Approximate values from a learned model for materials that may not exist:

With ML-DFT (r2SCAN), we obtain for Sc2CuIn2 (space group C2/m) a longitudinal sound speed of 4.63 km/s.
Calculations on hexagonal Ag₆Sc₆Tb (space group P6/mmm) with ML-DFT (r2SCAN) yield a longitudinal sound speed of 4.21 km/s.
Calculations on Ba3Sr4Ca3Al12O28 (space group Pbcm) with ML-DFT (r2SCAN) yield a longitudinal sound speed of 6.92 km/s.
With ML-DFT (r2SCAN), we obtain for Y4InGaN2 (space group I4mm) a longitudinal sound speed of 5.39 km/s.
Calculations on tetragonal Si₂Sn₄Ta₅Ti₅ (space group I4/mcm) with ML-DFT (r2SCAN) yield a longitudinal sound speed of 5.11 km/s.
With ML-DFT (r2SCAN), we obtain for CaGaCoSnIr3 (space group R-3m) a longitudinal sound speed of 4.19 km/s.
Calculations on hexagonal AuPd₆Y (space group P6̄m2) with ML-DFT (r2SCAN) yield a longitudinal sound speed of 4.21 km/s.
With ML-DFT (r2SCAN), we obtain for Y5CoIn2 (space group Pbam) a longitudinal sound speed of 4.09 km/s.
With ML-r2SCAN+rVV10, we obtain for tetragonal AlBaGaSe₄ (space group P4/nbm) a longitudinal sound speed of 3.55 km/s.
Calculations on tetragonal Ag₂CaTi₂ (space group P4/nmm) with ML-DFT (r2SCAN) yield a longitudinal sound speed of 4.35 km/s.
Calculations on orthorhombic Bi₂Cd₃Te₆ (space group Cmm2) with ML-r2SCAN+rVV10 yield a longitudinal sound speed of 2.77 km/s.
Calculations on orthorhombic Ge₃Ni₄Pd (space group Pmm2) with ML-DFT (r2SCAN) yield a longitudinal sound speed of 5.22 km/s.
With ML-DFT (r2SCAN), we obtain for Sr3MgTe2Se9 (space group P-3m1) a longitudinal sound speed of 3.80 km/s.
With ML-DFT (r2SCAN), we obtain for rhombohedral CoCrIrSn (space group R3̄m) a longitudinal sound speed of 4.77 km/s.
With ML-DFT (r2SCAN), we obtain for hexagonal In₂RhY₆ (space group P6̄2m) a longitudinal sound speed of 4.08 km/s.
With ML-DFT (r2SCAN), we obtain for rhombohedral Fe₁₂Hf₁₀Na₂Ni₂P₁₁ (space group R3m) a longitudinal sound speed of 5.03 km/s.
With ML-r2SCAN+U, we obtain for monoclinic BaMoNi₃O₁₁V₂ (space group C2) a longitudinal sound speed of 5.52 km/s.
With ML-DFT (r2SCAN), we obtain for KSbO3 (space group P-1) a longitudinal sound speed of 4.44 km/s.
Calculations on monoclinic B₂Ca₂PdSe₆Sr (space group Pm) with ML-DFT (r2SCAN) yield a longitudinal sound speed of 3.66 km/s.
Calculations on orthorhombic BiS₄V₂ (space group Imma) with ML-r2SCAN+rVV10 yield a longitudinal sound speed of 4.54 km/s.
Calculations on trigonal Bi₃Mg₂OSr₄ (space group P3m1) with ML-r2SCAN+rVV10 yield a longitudinal sound speed of 3.48 km/s.
Calculations on Mn(VO)2(PO4)2 (space group P21/c) with ML-r2SCAN+U yield a longitudinal sound speed of 6.85 km/s.
With ML-DFT (r2SCAN), we obtain for tetragonal AsBiLaO (space group P4/nmm) a longitudinal sound speed of 3.39 km/s.
With ML-DFT (r2SCAN), we obtain for Cu5Sb2 (space group R-3m) a longitudinal sound speed of 3.84 km/s.